Neural-network predictions (not first-principles results)

Ge2MoS6Tl (space group #123) was studied in ML-r²SCAN, where its energy of formation equals -0.44 eV per atom.
Within ML-HSE, CsMgRhF6 (space group Imma) is found to have a predicted band gap of 3.60 eV.
Within ML-HSE, Al3O8RhZn2(01-12) surface (space group #166) (from the bulk band edges) is found to have an ionization potential of 6.71 eV.
An isolated Ru solute atom in face-centered cubic Rh was studied in ML-r²SCAN, where its heat of solution from its element equals 0.11 eV.
Within ML-RPBE, Fe4Sn7Ta4(100) surface (space group #139) is found to have an adsorption energy of H by RPBE of -0.72 eV.
Within ML-r²SCAN, CuInSSe2Zn(101) surface (space group #21) is found to have an ionization potential of 5.26 eV.
Within ML-r²SCAN, GaIr2Sr2 (space group #64) is found to have a resistivity at 300 K of 38.6 μΩ cm.
Interstitial Se diffusion in AsSb3Se6 (space group #146) (path: the easiest) was studied in ML-HSE06 on a learned potential's paths, where its migration barrier equals 0.46 eV.
Within ML-r2SCAN+rVV10, amorphous Sn38In30As23Al9 oxide (remark: a learned potential made the glass) is found to have a Young's modulus of 106 GPa.
non-crystalline Si0.8Y0.2O1.178N0.481 was studied in ML-HSE (remark: a learned potential made the glass), where its predicted gap with tail states equals 4.64 eV.
Within ML-r²SCAN, Hf15N2Y15Zn15(11-20) surface (space group #147) is found to have a surface energy of 1.55 J/m².
Within ML-GGA-PBEsol, AgCr2 (space group Fd-3m) is found to have a bulk modulus of 172 GPa.